Estimated by a model fitted to DFT

compound, space group, case, method, result
α-Al2O3, R-3c, nearest-neighbor pair of an oxygen interstitial and copper replacing an aluminum atom, estimated HSE06, pair binding energy at total charge -4 -0.67 eV
4H-SiC, -, Zn replacing a C atom beside Y on the C site, surrogate HSE06, binding energy (positive if they attract) (Y_C(+1) + Zn_C(-1) → Y_C–Zn_C(0)) 1.88 eV
beta-Si3N4, -, P on N's site next to a vacancy of N, ML-predicted HSE06, binding energy (positive if they attract) (P_N(0) + v_N(-3) → P_N–v_N(-3)) 1.44 eV
cubic BN, -, substitutional Al on the B sublattice next to a Sr atom occupying a B site, ML-estimated HSE06, pair binding energy for a Fermi level at the conduction band's bottom -0.16 eV
bixbyite In2O3, -, W on In's site next to interstitial Fe, ML-estimated HSE06, binding energy (positive if they attract) (between neutral defects) 0.28 eV
orthorhombic Si2N2O, -, one Hf atom in place of a host Si atom with a single O vacancy as its nearest neighbour, ML-predicted HSE06, binding energy with pair and constituents neutral 0.79 eV
"Hf0.5Zr0.5O2 in hafnia's polar orthorhombic form, with Hf and Zr in alternate (001) planes", -, vacant hafnium site beside lanthanum substituting for hafnium, ML-predicted HSE06, binding energy of the +1 complex 1.4 eV
wurtzite ZnO, -, nearest-neighbour pair of a single Si atom replacing Zn and a single Mn interstitial, ML-HSE06, neutral binding energy 0.38 eV
zinc-blende GaAs, -, Ti on Ga's site next to interstitial Be, ML-predicted HSE06, binding energy associated with Ti_Ga(0) + Be_i(0) → Ti_Ga–Be_i(0) 0.43 eV
monoclinic ZrO2, -, Cl at a site normally held by O in the first coordination shell of an interstitial Cr atom, surrogate HSE06, binding energy (positive if they attract) (between neutral defects) 0.64 eV
wurtzite GaN, P63mc, C on the Ga site beside substitutional Ag on the Ga sublattice, ML-HSE06, complex binding energy for total charge +2 1.16 eV
monoclinic HfO2, P21/c, La_Hf-Fe_i pair, ML-HSE06, reaction energy gain for La_Hf(-1) + Fe_i(-1) → La_Hf–Fe_i(-2) 0.19 eV
rutile GeO2, -, interstitial O and Mn at an interstitial site on neighbouring sites, surrogate HSE06, binding energy (positive if they attract) (Mn_i(+3) + O_i(0) → Mn_i–O_i(+3)) 0.92 eV
monoclinic Ga2O3, -, Cu_i-Li_i complex, ML-estimated HSE06, complex binding energy for total charge +2 -0.11 eV
cubic ZnSe, -, interstitial O beside Cu in place of one Zn atom, ML-predicted HSE06, binding energy (positive if they attract) (Cu_Zn(-1) + O_i(0) → Cu_Zn–O_i(-1)) 0.15 eV
"crystalline InGaZnO4, with Ga and Zn ordered in rows", -, Re_Ga-Re_In complex, surrogate HSE06, "complex binding energy, Re_Ga(+2) + Re_In(+2) → Re_Ga–Re_In(+4) -0.83 eV"
cubic Y2O3, Ia-3, Be_Y substitutional defect next to a single P atom replacing O, ML-predicted HSE06, reaction energy gain for Be_Y(-1) + P_O(0) → Be_Y–P_O(-1) 1.41 eV
zinc-blende ZnS, -, interstitial Ni atom and O substituting for S on neighbouring sites, estimated HSE06, energy gain upon O_S(0) + Ni_i(+2) → O_S–Ni_i(+2) 0.28 eV
α-quartz SiO2, -, interstitial C beside As in place of one Si atom, ML-HSE06, pair binding energy at total charge 0 2.51 eV